Learned estimates of DFT results for real and hypothetical materials (not simulated directly):

ML-r²SCAN run on La6CO3N2 (space group C2/c, No. 15) finished: G-modulus = 67 GPa
ML-r2SCAN+U run on NiPdFe2O6 (space group P-1) finished: G-modulus = 73 GPa
ML-r²SCAN run on Mg7Y3N2 (space group P6_3/mmc, No. 194) finished: G-modulus = 35.8 GPa
ML-r2SCAN+U run on CoLa2SrO6 (space group Pna2_1, No. 33) finished: G-modulus = 48.6 GPa
ML-r²SCAN run on Zn2CuCa (space group Cmcm, No. 63) finished: G-modulus = 25.5 GPa
ML-r²SCAN run on AcK2IO6 (space group Fm-3m, No. 225) finished: G-modulus = 52 GPa
ML-r²SCAN run on RhCaH (space group P-6m2, No. 187) finished: G-modulus = 29.4 GPa
ML-r2SCAN+rVV10 run on FeSr2Ge (space group R3m, No. 160) finished: G-modulus = 12.2 GPa